Dy₂₂NbSi₁₀B₆ (No. 156)
functional: ML-r²SCAN
Young's modulus: 126 GPa

Bi₂In₄S₉ (No. 165)
functional: ML-r²SCAN
Young's modulus: 68 GPa

Sr₂TeSe (No. 187)
functional: ML-r2SCAN+rVV10
Young's modulus: 63 GPa

Ti₆Cu₇Al₁₆ (No. 225)
functional: ML-r²SCAN
Young's modulus: 208 GPa

Mg₄GeSi (No. 166)
functional: ML-r2SCAN+rVV10
Young's modulus: 117 GPa

Cs₄Mn₁₅S₂₁ (No. 12)
functional: ML-r²SCAN
Young's modulus: 49.4 GPa

V₂PdIr₅ (No. 123)
functional: ML-r²SCAN
Young's modulus: 484 GPa

Ti₃NiIr₂InAl₂ (No. 38)
functional: ML-r²SCAN
Young's modulus: 230 GPa

CrCoF5 (C2/m)
functional: ML-r2SCAN+U
Young's modulus: 105 GPa

La₂Te₅O₁₃ (No. 2)
functional: ML-r2SCAN+rVV10
Young's modulus: 70 GPa

SrNiAl4 (Pmma)
functional: ML-r²SCAN
Young's modulus: 122 GPa

ScCo₃SnC (No. 191)
functional: ML-r²SCAN
Young's modulus: 219 GPa